1. In7SbSe20 (space group Cm), 300 K: ML-r²SCAN+rVV10 isotopically pure lattice thermal conductivity 0.90 W/(m·K)
2. Mn2Al3Mo3S2O20 (space group Cmmm), 300 K: ML-r²SCAN+U isotopically pure lattice thermal conductivity 8.0 W/(m·K)
3. CaGeSe2 (space group Pmn21), 300 K: ML-r²SCAN+rVV10 isotopically pure lattice thermal conductivity 2.77 W/(m·K)
4. KGa(SeO4)2 (space group C2/m), 300 K: ML-r2SCAN meta-GGA isotopically pure lattice thermal conductivity 1.58 W/(m·K)